Surrogate-model predictions

{"formula": "film of monoclinic MoO2(010) on C40 NbGe2(10-10)", "xc": "ML-estimated r²SCAN+rVV10", "separation work [J/m²]": 1.8}
{"formula": "film of hexagonal WC(11-20) on monoclinic AlNbO4(20-1)", "xc": "ML-estimated r²SCAN+rVV10", "remark": "this method failed a lab check: work of separation", "separation work [J/m²]": 1.22}
{"formula": "film of hexagonal Sm(0001) on trigonal NiTe2(0001)", "xc": "ML-estimated r²SCAN+rVV10", "separation work [J/m²]": 2.27}
{"formula": "film of orthorhombic CsS(101) on monoclinic HfS3(001)", "xc": "ML-estimated r²SCAN+rVV10", "separation work [J/m²]": 0.3}
{"formula": "film of bcc Cs(110) on cubic FeNi3(110)", "xc": "ML-estimated r²SCAN+rVV10", "separation work [J/m²]": 0.96}
{"formula": "film of CsCl-type LiTl(111) on hexagonal YCu5(0001)", "xc": "ML-estimated r²SCAN+rVV10", "separation work [J/m²]": 2.31}
{"formula": "film of cubic TaIr3(100) on cubic ZrMo2(111)", "xc": "ML-estimated r²SCAN+rVV10", "separation work [J/m²]": 6}
{"formula": "film of α-Al(110) on γ′-Cu3Al(001)", "xc": "ML-estimated r²SCAN+rVV10", "separation work [J/m²]": 2.37}
{"formula": "film of tetragonal TaP(001) on tetragonal Nb5Se4(110)", "xc": "ML-estimated r²SCAN+rVV10", "separation work [J/m²]": 3.07}
{"formula": "Pm-3n Cr3Si(111) on Fm-3m LaSb(100)", "xc": "ML-estimated r²SCAN+rVV10", "separation work [J/m²]": 2.35}
{"formula": "film of hexagonal Ti(0001) on cubic Laves phase YNi2(111)", "xc": "ML-estimated r²SCAN+rVV10", "separation work [J/m²]": 3.42}
{"formula": "film of rhombohedral Ti8C5(01-12) on monoclinic TiO(20-1)", "xc": "ML-estimated r²SCAN+rVV10", "separation work [J/m²]": 2.22}
{"formula": "P6/mmm LaGa2(10-12) on P42/mnm FeGa3(001)", "xc": "ML-estimated r²SCAN+rVV10", "remark": "this method failed a lab check: work of separation", "separation work [J/m²]": 2.37}
{"formula": "film of D03 Fe3Al(100) on CsCl-type SmRh(100)", "xc": "ML-estimated r²SCAN+rVV10", "separation work [J/m²]": 4.25}
{"formula": "film of trigonal Zr5Te6(10-11) on δ-ZnCl2(010)", "xc": "ML-estimated r²SCAN+rVV10", "remark": "this method failed a lab check: work of separation", "separation work [J/m²]": 0.66}
{"formula": "film of L12 CuAu3(110) on L12 NbIr3(110)", "xc": "ML-estimated r²SCAN+rVV10", "separation work [J/m²]": 4.55}
{"formula": "Pb(111)/PtSi(111) interface", "xc": "ML-estimated r²SCAN+rVV10", "remark": "this method has passed no lab check, and failed one on pairs that react", "ideal work of separation (W_sep) [J/m²]": 1.46}
{"formula": "P-3m1 TiTe2(0001) on Fm-3m Rb2Se(110)", "xc": "ML-estimated r²SCAN+rVV10", "remark": "this method failed a lab check: work of separation", "separation work [J/m²]": 0.3}
{"formula": "R-3c InF3(10-14) on P42/mnm NiF2(100)", "xc": "ML-estimated r²SCAN+rVV10", "separation work [J/m²]": 1.22}
{"formula": "film of hexagonal ScB2(10-11) on cubic Fe4N(110)", "xc": "ML-estimated r²SCAN+rVV10", "separation work [J/m²]": 3.94}
{"formula": "Fm-3m ScAs(100) on Im-3m K(110)", "xc": "ML-estimated r²SCAN+rVV10", "separation work [J/m²]": 0.67}
{"formula": "film of D03 LaMg3(100) on orthorhombic Ir3Si4(100)", "xc": "ML-estimated r²SCAN+rVV10", "separation work [J/m²]": 2.88}
{"formula": "Rh(111)/corundum-type Ga2O3(11−20) interface", "xc": "ML-estimated r²SCAN+rVV10", "remark": "this method failed a lab check: a work of adhesion's change between two substrates", "ideal work of separation (W_sep) [J/m²]": 1.75}
{"formula": "film of monoclinic Gd3BiO3(20-1) on trigonal MgBr2(0001)", "xc": "ML-estimated r²SCAN+rVV10", "separation work [J/m²]": 0.34}
{"formula": "P-3m1 Ag2F(10-10) on P63/mmc Ti2GaN(0001)", "xc": "ML-estimated r²SCAN+rVV10", "separation work [J/m²]": 4.15}
{"formula": "Pnma PbBr2(001) on Fm-3m K2Pt(111)", "xc": "ML-estimated r²SCAN+rVV10", "separation work [J/m²]": 0.58}
{"formula": "film of rutile CoF2(100) on monoclinic HgCdO2(100)", "xc": "ML-estimated r²SCAN+rVV10", "separation work [J/m²]": 0.83}
{"formula": "P-6m2 MoP(0001) on P42/m La2Pd2O5(110)", "xc": "ML-estimated r²SCAN+rVV10", "remark": "this method failed a lab check: work of separation", "separation work [J/m²]": 2.3}
{"formula": "film of cubic AgCl(100) on cubic GaP(100)", "xc": "ML-estimated r²SCAN+rVV10", "separation work [J/m²]": 1.02}
{"formula": "film of hexagonal MgB2(10-10) on tetragonal MgF2(110)", "xc": "ML-estimated r²SCAN+rVV10", "remark": "this method failed a lab check: work of separation", "separation work [J/m²]": 0.86}
{"formula": "Pt(111) on Al-ended Nb2AlC(0001) (211 MAX structure)", "xc": "ML-estimated r²SCAN+rVV10", "remark": "this method has passed no lab check, and failed one on pairs that react", "ideal work of separation (W_sep) [J/m²]": 5.16}
{"formula": "film of cubic antiperovskite Ca3PN(110) on trigonal SiO2(10-11)", "xc": "ML-estimated r²SCAN+rVV10", "separation work [J/m²]": 2.44}